Output of a DFT surrogate for possibly hypothetical materials (not calculations).

cubic Y<sub>2</sub>Zr<sub>6</sub>N<sub>7</sub> [#225], (110) face by ML-r2SCAN meta-GGA => surface energy 1.88 J/m2
orthorhombic Li<sub>13</sub>I<sub>17</sub> [#42], (110) face by ML-r2SCAN+rVV10 => surface energy 0.22 J/m2
monoclinic Hf<sub>3</sub>BN [#12], (60-1) face by ML-r2SCAN meta-GGA => surface energy 2.26 J/m2
orthorhombic Zr<sub>4</sub>V<sub>4</sub>FeCo<sub>3</sub> [#38], (140) face by ML-r2SCAN meta-GGA => surface energy 2.38 J/m2